| formula | space group | method | abs. cross section per particle volume (small sphere in water, 700–1350 nm) [μm²/μm³] |
|---|---|---|---|
| Ti2MoSi2 | P4/mbm | ML-r²SCAN | 4.7 |